ML-r2SCAN+rVV10 gives the SmRh(110)/SrGd₂O₄(001) interface (remark: this method failed a lab check) an ideal work of separation (W_sep) of 1.48 J m-2.
ML-r2SCAN+rVV10 predicts that the SrZn₂P₂(101̄1)/AlSb(110) interface (remark: this method failed a lab check) has an ideal work of separation (W_sep) of 0.47 J m-2.
ML-r2SCAN+rVV10 gives the Ba₃As₂O₈(0001)/monoclinic HfZrO₄(001) [ferroelectric hafnia (100)] interface (remark: this method failed a lab check) an ideal work of separation (W_sep) of 0.67 J m-2.
ML-r2SCAN+rVV10 gives Pm-3m YPt3(111) on Pnma YCuS2(100) (remark: this method failed a lab check) an ideal work of separation (W_sep) of 1.59 J m-2.
ML-r2SCAN+rVV10 gives the Ag(110)/RbNdO₂(101̄4) interface (remark: this method failed a lab check) an ideal work of separation (W_sep) of 0.81 J m-2.
ML-r2SCAN+rVV10 gives the MoP(101̄0)/ScSb(100) interface (remark: this method failed a lab check) an ideal work of separation (W_sep) of 1.27 J m-2.
ML-r2SCAN+rVV10 gives P-62m Pd2Si(10-10) on F-43m InP(111)A, fit 2 (remark: this method failed a lab check) an ideal work of separation (W_sep) of 1.97 J m-2.
ML-r2SCAN+rVV10 predicts that the ZrSe₂(0001)/K₂O(111) interface (remark: this method failed a lab check) has an ideal work of separation (W_sep) of 0.50 J m-2.
ML-r2SCAN+rVV10 predicts that the SnO₂(100)/ScVO₄(101) interface (remark: this method failed a lab check) has an ideal work of separation (W_sep) of 0.86 J m-2.
ML-r2SCAN+rVV10 gives the PdSi(011)/Ca₄As₂O(001) interface (remark: this method failed a lab check) an ideal work of separation (W_sep) of 1.21 J m-2.
ML-r2SCAN+rVV10 predicts that I4/mcm CoSn2(101) on Fm-3m CaF2(111), fit 3 (remark: this method failed a lab check) has an ideal work of separation (W_sep) of 0.33 J m-2.
ML-r2SCAN+rVV10 gives the ZnSe(100)/trigonal La₂O₃(0001) interface (remark: this method failed a lab check) an ideal work of separation (W_sep) of 0.89 J m-2.
ML-r2SCAN+rVV10 gives the BaO(100)/Sn₂S₃(101) interface (remark: this method failed a lab check) an ideal work of separation (W_sep) of 0.43 J m-2.
ML-r2SCAN+rVV10 predicts that the KTaO₃(110)/ZnGeN₂(100) interface (remark: this method failed a lab check) has an ideal work of separation (W_sep) of 1.43 J m-2.
ML-r2SCAN+rVV10 predicts that the Al(110)/ZrSi₂(001) interface (remark: this method failed a lab check) has an ideal work of separation (W_sep) of 1.95 J m-2.
ML-r2SCAN+rVV10 gives the K₃OI(100)/RbH(100) interface (remark: this method failed a lab check) an ideal work of separation (W_sep) of 0.48 J m-2.